Estimates from a network trained on simulations.

[ML-r2SCAN with hybrid band edges] amorphous Al0.5Ge0.5O1.5N0.17 on InGaP2 (remark: a learned potential made the glass; this method failed a lab check): conduction band offset (Al0.5Ge0.5O1.5N0.17 relative to InGaP2) = 1.3 eV
[ML-r2SCAN with hybrid band edges] amorphous Sc0.8La0.2O1.5/Ga2AsP (remark: a learned potential made the glass; this method failed a lab check): conduction band offset (Sc0.8La0.2O1.5 relative to Ga2AsP) = 1.6 eV
[ML-r2SCAN with hybrid band edges] amorphous Dy0.8Ba0.2O1.4/GaN (remark: a learned potential made the glass; this method failed a lab check; 4f levels left out): conduction band offset (Dy0.8Ba0.2O1.4 relative to GaN) = 1.4 eV
[ML-r2SCAN with hybrid band edges] amorphous Sc0.9B0.1N/GaN (remark: a learned potential made the glass; this method failed a lab check): conduction band offset (Sc0.9B0.1N1 relative to GaN) = 0.4 eV
[ML-r2SCAN with hybrid band edges] amorphous Be0.9Ti0.1O1.1/AlGaAs2 (remark: a learned potential made the glass; this method failed a lab check): conduction band offset (Be0.9Ti0.1O1.1 relative to AlGaAs2) = 1.4 eV
[ML-r2SCAN with hybrid band edges] amorphous GaNdO3/4H-SiC (remark: a learned potential made the glass; this method failed a lab check; 4f levels left out): conduction band offset (GaNdO3 relative to 4H-SiC) = -0.1 eV
[ML-r2SCAN with hybrid band edges] amorphous Y2O3/GaP (remark: a learned potential made the glass; this method failed a lab check): conduction band offset (Y2O3 relative to GaP) = 1.0 eV
[ML-r2SCAN with hybrid band edges] amorphous Si0.8Tm0.2O1.9/GaSb (remark: a learned potential made the glass; this method failed a lab check; 4f levels left out): conduction band offset (Si0.8Tm0.2O1.9 relative to GaSb) = 3.5 eV
[ML-r2SCAN with hybrid band edges] amorphous Si0.8Ga0.2O1.9 on SiGe (remark: a learned potential made the glass; this method failed a lab check): conduction band offset (Si0.8Ga0.2O1.9 relative to SiGe) = 2.6 eV
[ML-r2SCAN with hybrid band edges] amorphous Sc0.8Ca0.2O1.4/GaN (remark: a learned potential made the glass; this method failed a lab check): conduction band offset (Sc0.8Ca0.2O1.4 relative to GaN) = 1.7 eV
[ML-r2SCAN with hybrid band edges] amorphous Hg0.6Tb0.4O1.2/GaN (remark: a learned potential made the glass; this method failed a lab check; 4f levels left out): conduction band offset (Hg0.6Tb0.4O1.2 relative to GaN) = -0.3 eV
[ML-r2SCAN with hybrid band edges] amorphous Hf0.9Al0.1O1.95/4H-SiC (remark: a learned potential made the glass; this method failed a lab check): conduction band offset (Hf0.9Al0.1O1.95 relative to 4H-SiC) = 0.9 eV
[ML-r2SCAN with hybrid band edges] amorphous AlErO3/1L-MoSe2 (remark: a learned potential made the glass; this method failed a lab check; 4f levels left out): conduction band offset (AlErO3 relative to MoSe2) = 2.6 eV
[ML-r2SCAN with hybrid band edges] amorphous Ge0.8Zn0.2O1.8 on SiGe (remark: a learned potential made the glass; this method failed a lab check): conduction band offset (Ge0.8Zn0.2O1.8 relative to SiGe) = 0.5 eV
[ML-r2SCAN with hybrid band edges] amorphous Y0.8Zr0.2O0.97N0.42/Si (remark: a learned potential made the glass; this method failed a lab check): conduction band offset (Y0.8Zr0.2O0.97N0.42 relative to Si) = 1.1 eV
[ML-r2SCAN with hybrid band edges] amorphous Ba2Ta2O7/InAlAs2 (remark: a learned potential made the glass; this method failed a lab check): conduction band offset (Ba2Ta2O7 relative to InAlAs2) = 1.7 eV